# ML estimates for known or invented materials (not calculations)

With ML-r2SCAN+rVV10 shifted to the HSE06 gap, we obtain for NaPb2AgBr6 (R3, no. 146) a refractive index at 589 nm (across c) of 2.21.

Calculations on Zr3NiIr2Sn2Co (Amm2, no. 38) with ML-r²SCAN yield a hydrostatic bulk modulus of 170 GPa.

With ML-r2SCAN with HSE06 band edges, we obtain for Sr on Mg's site in SrMg2(PO4)2 (P21/c) (in the growth that favours it most) (remark: further charges may be stable) a formation energy with Fermi level at valence band top (charge 0) of 1.28 eV.

Calculations on BeAl2SeS3 (P1, no. 1) with ML-r²SCAN yield an electron Frohlich coupling of 0.75.